Predictions of a model fitted to DFT for materials that may not exist (not first-principles results).

According to ML-r2SCAN+rVV10, amorphous Te₀.₄₄Si₀.₃₃As₀.₂₃ (remark: a learned potential made the glass) has a density of 4.33 g/cm³.